# Neural-network predictions

ML-r²SCAN+rVV10 gives the Bi₂Al₄O₉(001)/CuInS₂(101) interface (remark: this method failed a lab check) a W_sep of 0.54 J/m^2.

ML-r²SCAN predicts that NaMg2Mn2V3O12 (C2/c) has a predicted energy gap of 1.38 eV.

ML-r²SCAN+rVV10 predicts that the PdTe(0001)/LaCo₃(111) (Pm3̄m) interface (remark: this method failed a lab check) has a W_sep of 2.45 J/m^2.

ML-r²SCAN predicts that a-SiO₂-La₂O₃ (molar ratio 75.8:24.2) (remark: a learned potential made the glass) has a formation energy of -3.26 eV per atom.

ML-r²SCAN+U predicts that AlW2MoO8 (P2/c) has a bulk elastic modulus of 222 GPa.

an ML model of a dielectric-dependent hybrid+SOC predicts that the β-Al₁.₂₅In₀.₂₅Ga₀.₅O₃/β-Ga₁.₅Al₀.₅O₃ heterojunction, (010) orientation, at the in-plane lattice constant of β-Al₀.₂₅Ga₁.₇₅O₃ (remark: this method failed a lab check) has a ΔEv (β-Al₁.₂₅In₀.₂₅Ga₀.₅O₃ relative to β-Al₀.₅Ga₁.₅O₃) of -0.21 eV.

ML-r²SCAN on a learned potential's paths gives oxygen diffusion via vacancies in Al(IO₃)₃ (No. 173) (ion charge: -2, path: the easiest) an Em of 0.73 eV.

an ML model of a dielectric-dependent hybrid+SOC gives the KNbO₃/Pb₀.₅Ba₀.₅TiO₃ heterojunction, (001) orientation, at the in-plane lattice constant of Ba₀.₅Sr₀.₅Sn₀.₂₅Ge₀.₇₅O₃ (remark: this method failed a lab check) a ΔEv (KNbO₃ relative to Ba₀.₅Pb₀.₅TiO₃) of -0.88 eV.